Predictions of a model fitted to DFT for real and hypothetical materials.

| crystal | method | remark | dielectric constant κ (static) |
|---|---|---|---|
| glassy Hf0.63Y0.37O0.726N0.726 | ML-r2SCAN | a learned potential made the glass | 22.9 |
| glassy Lu47Mo36Te17 (at.%) | ML-r2SCAN | a learned potential made the glass | 16.9 |
| glassy H49B33Si18 (2.020 g/cc) | ML-r2SCAN | a learned potential made the glass | 10.7 |
| glassy (Al2O3)0.351(CaO)0.649 | ML-r2SCAN | a learned potential made the glass | 10.5 |
| glassy (Al2O3)0.5(Ta2O5)0.423(BaO)0.077 | ML-r2SCAN | a learned potential made the glass | 12.3 |
| glassy Si0.88Sr0.12O0.402N0.985 | ML-r2SCAN | a learned potential made the glass | 8.6 |
| glassy Si0.56Ca0.24Al0.2O0.83N0.553 | ML-r2SCAN | a learned potential made the glass | 9.1 |
| amorphous Si68P24Co8 oxide | ML-r2SCAN | a learned potential made the glass | 4.35 |
| glassy (HfO2)0.5(CaO)0.5 | ML-r2SCAN | a learned potential made the glass | 15.7 |
| glassy Sn18La6Te17Se59 (at.%) | ML-r2SCAN | a learned potential made the glass | 18.2 |
| glassy Ge6Sb43Se51 (at.%) | ML-r2SCAN | a learned potential made the glass | 26.6 |
| amorphous La51B33Ti16 oxide | ML-r2SCAN | a learned potential made the glass | 18.1 |
| glassy (Y2O3)0.61(SiO2)0.305(Al2O3)0.085 | ML-r2SCAN | a learned potential made the glass | 14.9 |
| glassy Ge56As7Sb9Se28 (at.%) | ML-r2SCAN | a learned potential made the glass | 23.6 |
| amorphous Si64La29Bi7 oxide | ML-r2SCAN | a learned potential made the glass | 10.3 |
| amorphous Hf55N45 oxide | ML-r2SCAN | a learned potential made the glass | 13.8 |
| glassy (HfO2)0.75(Ta2O5)0.181(La2O3)0.069 | ML-r2SCAN | a learned potential made the glass | 19.7 |
| glassy Si0.89Ca0.11O1.446N0.296 | ML-r2SCAN | a learned potential made the glass | 5.61 |
| glassy (ZrO2)0.688(HfO2)0.271(La2O3)0.042 | ML-r2SCAN | a learned potential made the glass | 22.9 |
| amorphous Si67Te33 oxynitride with 21% N | ML-r2SCAN | a learned potential made the glass | 8.1 |
| amorphous Mg87Si13 oxynitride with 31% N | ML-r2SCAN | a learned potential made the glass | 10.4 |
| amorphous Nb90Ta10 oxide | ML-r2SCAN | a learned potential made the glass | 24.2 |
| Si–Hf–Al–O–N glass (22.9 at.% Si, 7.1 at.% Hf, 5.3 at.% Al, 58.2 at.% O and 6.5 at.% N) | ML-r2SCAN | a learned potential made the glass | 6.79 |
| glassy Ga2O3–SnO2–In2O3 (34.1 mol% Ga2O3, 51.9 mol% SnO2, 14.1 mol% In2O3) | ML-r2SCAN | a learned potential made the glass | 13.7 |